A fitted model's guesses for known or invented materials (not calculations):

According to ML-r2SCAN+rVV10, AgMg(110) on top of Sn-terminated Ti2SnC(0001) (remark: this method failed a lab check) has a work of separation of 1.85 J/m².
According to ML-r2SCAN with HSE06 band edges, TaPd3 on InGaAs2(001) (remark: this method failed a lab check) has an electron barrier of 0.02 eV.
According to ML-r2SCAN+rVV10, MgAlLaON glass (22.1 at.% Mg, 16.2 at.% Al, 10.8 at.% La, 28 at.% O and 22.9 at.% N) (remark: a learned potential made the glass) has a formation energy of -2.22 eV/atom.
According to ML-r²SCAN, the OsB2/ZnS(110) metal-semiconductor junction has an interface energy of 1.90 J/m².
According to ML-r²SCAN, the crystalline Mo3Be–Al2O3 interface (remark: a learned potential made the glass; this method failed a lab check) has an effective work function of 4.28 eV.
According to ML-r²SCAN, MgCdNp2O8 [Cmmm] has a static permittivity of 16.5.
According to ML-r2SCAN+U, FeLi2O2 [C2/m] has an energy of formation of -1.81 eV/atom.
According to ML-r2SCAN+rVV10, Sc2YNa3Te6 [C2/m] has an energy of formation of -1.46 eV/atom.
At the ML-r²SCAN level, Hf3Y on amorphous HfO2 (remark: a learned potential made the glass) shows a unrelaxed work of separation of 3.64 J/m².
At the ML-HSE level, VPaS5 [C2/c] shows a predicted band gap of 1.08 eV.
At the ML-r²SCAN level, Mn in Co at 700 K shows a free energy of segregation to grain boundaries of -0.25 eV.
At the ML-HSE06 + SOC level, Si1−xGex (x = 0.0625)/Si, coherently strained to (001)-oriented Si0.75Ge0.25 (remark: this method failed a lab check) shows a hole barrier from the first layer into the second of 0.03 eV.
At the ML-r²SCAN level, BiAs3P6O24 [P2_12_12] shows an electronic permittivity of 2.92.
According to an ML model of a dielectric-dependent hybrid + SOC, LaxBi1−xScO3 (x = 0.5)/PbTiO3, coherently strained to (001)-oriented CaSnO3 (remark: this method failed a lab check) has a hole barrier from the first layer into the second of -0.23 eV.
At the ML-r²SCAN level, Ga3SCl [R-3] shows a shear modulus of 10.2 GPa.
At the ML-r²SCAN level, In3Al2Hf3N9 [P4_1] shows an energy of formation of -1.07 eV/atom.
At the ML-r2SCAN with HSE06 band edges level, Fe on Ga's site in GaAlP2 [R3m] (in the growth that favours it most) (remark: further charges may be stable) shows a formation energy with Fermi level in mid gap of 1.38 eV.
According to ML-r2SCAN+rVV10, Ca(111) grown on Ca2GeO4(101) (remark: this method failed a lab check) has a work of separation of 1.24 J/m².
According to ML-r²SCAN, AlRh3Y4 [P4/mmm] has a predicted band gap of 0.00 eV.
According to ML-HSE, CoS2 [Fd-3m] has a predicted band gap of 0.00 eV.
At the ML-r2SCAN+U level, VCoO4 [Cc] (remark: without LO-TO splitting) shows a top optical phonon of 906 cm-1.
According to ML-r2SCAN+rVV10, C10H20CuN2O4 [P1] has an energy of formation of -0.33 eV/atom.
At the ML-r²SCAN level, La2Zr6AgPd3 [I4/m] shows a phonon-limited resistivity at 300 K of 94 μΩ cm.
According to ML-r2SCAN+rVV10, amorphous La45Si22Ti17Zr16 oxide (remark: a learned potential made the glass) has a formation energy of -3.55 eV/atom.